KNaLa2V2O8 [#129], (111) surface by ML-r2SCAN -> surface energy σ 0.81 J/m2